{"formula": "orthorhombic FeK₂SiO₄", "sg": "Pca2₁", "xc": "ML-r2SCAN+U", "me* [mₑ]": 0.56}
{"formula": "triclinic C₁₄H₁₀FN₃O", "sg": "P-1", "xc": "ML-r2SCAN+rVV10", "me* [mₑ]": 6.4}
{"formula": "Cs2CdCl6", "sg": "Immm", "xc": "ML-r2SCAN+U+rVV10", "me* [mₑ]": 2.23}
{"formula": "triclinic Ta₂ScBiO₈", "sg": "P-1", "xc": "ML-r2SCAN meta-GGA", "me* [mₑ]": 1.98}